Output of a DFT surrogate for materials that may not exist

With ML-HSE06, we obtain for Sr23HgSi8O40 (P3m1) a predicted Eg of 3.8 eV.
Calculations on trigonal BaLi2MgO8P2 (P-3) with ML-r²SCAN (remark: without LO-TO splitting) yield a highest phonon wavenumber at q = 0 (without LO–TO splitting) of 1110 cm-1.